Compound, Space group, Functional, Remark, Result
GeSiAsTe glass (atomic ratio Ge:Si:As:Te = 7:7:38:48), -, ML-HSE, a learned potential made the glass, predicted gap without tail states 1.46 eV
triclinic Cs2HfRu2C8N10, P-1, ML-r2SCAN+rVV10, -, energy of formation -0.26 eV/atom
hexagonal lithium zirconium selenide (Li2Zr7Se9), P-6m2, ML-r²SCAN, -, energy of formation -1.52 eV/atom
orthorhombic NaMg3Zn intermetallic, Cmcm, ML-r²SCAN, -, bulk modulus 31.9 GPa